Predictions of a model fitted to DFT for real and hypothetical materials (not simulated directly).

ML-r2SCAN with HSE06's shift run on amorphous Si0.68Ti0.26Ba0.06O1.07N0.58 (remark: a learned potential made the glass; this method failed a lab check) finished: refractive index at 633 nm = 1.927